Calculated results with some random noise added

With approximate HSE06, we obtain for interstitial H beside N substituting for O in β-Ga2O3 a reaction energy gain for N_O(+1) + H_i(+1) → N_O–H_i(+2) of 0.04 eV.

With approximate HSE06, we obtain for Cd on the Ga site next to Li in place of one Ga atom in wurtzite GaN [P63mc] (remark: the host may rearrange around Cd_Ga–Li_Ga(0)) a binding energy in the neutral charge state of 1.16 eV.

With approximate HSE06, we obtain for Zr replacing a Hf atom next to a H interstitial in monoclinic HfO2 a binding energy for all-neutral constituents of 0.45 eV.